ML-r²SCAN+rVV10 with HSE06 band edges gives Te at the I position (Te_I) in triclinic C22H13IO2 [P-1] (remark: further charges may be stable) a (+1/0) thermodynamic transition level below the conduction band edge of 3.0 eV. ML-r²SCAN with HSE06 band edges predicts that interstitial Se (Se_i) in rhombohedral ordered ZnSe0.25Te0.75 [R3m] (remark: further charges may be stable) has a (+1/0) thermodynamic transition level below the conduction band edge of 1.8 eV. ML-DFT-HSE06 gives interstitial Ge (Ge_i) in monoclinic BaGe7N10 [Pc] (remark: further charges may be stable) a (+1/0) thermodynamic transition level below the conduction band edge of 0.9 eV. ML-DFT-HSE06 predicts that a vacant S site (Va_S) in tetragonal GaAsS4 [I-4] (remark: further charges may be stable) has a (+1/0) thermodynamic transition level below the conduction band edge of 2.4 eV. ML-r²SCAN with HSE06 band edges gives antisite Sn on the Li sublattice (Sn_Li) in tetragonal Li2CaSnO4 [I-42m] (remark: further charges may be stable) a (+1/0) thermodynamic transition level below the conduction band edge of 0.5 eV. ML-DFT-HSE06 predicts that W on Sb's site in CaSb2O6 [P-31m] (remark: further charges may be stable) has a (+1/0) thermodynamic transition level below the conduction band edge of 1.3 eV. ML-r²SCAN with HSE06 band edges predicts that antisite Ag on the Hg sublattice (Ag_Hg) in monoclinic Ag2Hg3Cl8 [C2/m] (remark: further charges may be stable) has a (+1/0) thermodynamic transition level below the conduction band edge of 2.6 eV. ML-DFT-HSE06 predicts that Bi at the Sn position (Bi_Sn) in triclinic Hf7SnO16 [P1] (remark: further charges may be stable) has a (+1/0) thermodynamic transition level below the conduction band edge of 3.3 eV. ML-DFT-HSE06 gives Sr at the Ag position (Sr_Ag) in orthorhombic AgAl3As2Te2 [P21212] (remark: further charges may be stable) a (+1/0) thermodynamic transition level below the conduction band edge of 0.0 eV. ML-DFT-HSE06 predicts that F on Te's site in Ra5SnTe6 [C2/m] (remark: further charges may be stable) has a (+1/0) thermodynamic transition level below the conduction band edge of 0.3 eV. ML-DD-RSH-CAM predicts that interstitial H in ZnWN2 [P63/mmc] (remark: further charges may be stable) has a (+1/0) thermodynamic transition level below the conduction band edge of 0.0 eV. ML-DFT-HSE06 gives Sc on Zn's site in CdZn2Se3 [Cc] (remark: further charges may be stable) a (+1/0) thermodynamic transition level below the conduction band edge of 0.0 eV. ML-DFT-HSE06 predicts that S at the F position (S_F) in cubic calcium difluoride [Fm-3m] (remark: further charges may be stable) has a (+1/0) thermodynamic transition level below the conduction band edge of 5.6 eV. ML-DFT-HSE06 gives P at the Si position (P_Si) in wurtzite-stannite Cu2HgSiSe4 (remark: further charges may be stable) a (+1/0) thermodynamic transition level below the conduction band edge of 0.0 eV. ML-DFT-HSE06 predicts that interstitial Cs (Cs_i) in orthorhombic RbCsS [Pnma] (remark: further charges may be stable) has a (+1/0) thermodynamic transition level below the conduction band edge of 0.1 eV. ML-r²SCAN with HSE06 band edges predicts that Pt at the Ga position (Pt_Ga) in hexagonal gallium monoarsenide [P63mc] (remark: further charges may be stable) has a (+1/0) thermodynamic transition level below the conduction band edge of 1.1 eV.